Task: estimate the ML-r2SCAN result for the 6H-SiC (0001)/Hf₅Ge₃ interface.
Answer: interface energy 1.8 J/m2

Q: What does ML-r2SCAN give for CoTaSi glass (atomic ratio Co:Ta:Si = 81:14:5) (remark: a learned potential made the glass; the modulus is about 15% above a fully relaxed glass's)?
A: The Young's modulus of elasticity is 169 GPa.

Q: What does ML-DD-RSH-CAM give for N_As in zinc diarsenide [No. 96] (remark: further charges may be stable)?
A: The (0/-1) charge transition level above the VBM is 1.5 eV.

Q: What does ML-r2SCAN give for amorphous Al₁₂.₆Si₁₂.₂La₉.₂Ti₃O₆₃ (remark: a learned potential made the glass)?
A: The formation energy E_f is -3.2 eV/atom.

Task: estimate the ML-r²SCAN+rVV10 with HSE06 band edges result for MgSiN₂ (010) (Pna2₁) deposited on MgO (100) (Fm-3m).
Answer: valence band discontinuity ΔE_v (positive if higher in MgSiN₂) 1.4 eV

Q: What does ML-r2SCAN give for LiLa2AgSe4 [Cmm2]?
A: The effective mass of a hole (m*_h) is 0.8 m₀.

Task: estimate the ML-HSE06 with spin–orbit coupling result for a Ga₀.₅In₀.₅As/Al₀.₈₇₅Ga₀.₁₂₅As₀.₆₈₇₅Sb₀.₃₁₂₅ heterostructure, pseudomorphic on GaAs₀.₆₈₇₅P₀.₃₁₂₅(110) (remark: this method failed a lab check).
Answer: valence band discontinuity ΔE_v (positive if higher in In₀.₅Ga₀.₅As) 0.1 eV

Task: estimate the ML-HSE06 result for Ca₂CdI₂MgP₂ [No. 156].
Answer: heat of formation -1.2 eV/atom

Task: estimate the ML-r²SCAN with hybrid band edges result for GaN covered by amorphous Zn₀.₉Sc₀.₁O₁.₀₅ (remark: a learned potential made the glass; this method failed a lab check).
Answer: conduction band offset (CBO, barrier for electrons) -0.5 eV

Q: What does ML-r²SCAN+rVV10 with HSE06 band edges give for an Ir₂P (110) (Fm-3m) contact to SiC (110) (F-43m), fit 2 (remark: this method failed a lab check)?
A: The n-type barrier height is 0.7 eV.

Q: What does ML-r²SCAN+rVV10 with HSE06 band edges give for Bi₂O₂Se (112) (I4/mmm) deposited on AlGa₃N₄ (010) (Cm) [wurtzite (11-20)]?
A: The valence band discontinuity ΔE_v (positive if higher in Bi₂O₂Se) is 0.7 eV.

Task: estimate the ML-r2SCAN result for amorphous SiO2/HfO2 with an oxide layer of 75% Nb and 25% In (remark: a learned potential made the glass; this method failed a lab check; the HfO2 is largely crystalline).
Answer: ΔV_th -0.18 V

Task: estimate the ML-r2SCAN result for CaN₄Nb₂Ni [No. 63].
Answer: heat of formation -1.1 eV/atom

Q: What does ML-r²SCAN+U+rVV10 give for the barium molybdate (001) surface [No. 2]?
A: The surface energy γ is 0.5 J/m2.

Task: estimate the ML-r2SCAN result for Y2GeO4(CrO3) [P-1] (at 300 K).
Answer: lattice thermal conductivity κ_pure of isotopically pure material 5 W/m-K

Q: What does ML-HSE06 give for AgMnRhS₄ [No. 74]?
A: The predicted energy gap is 0.6 eV.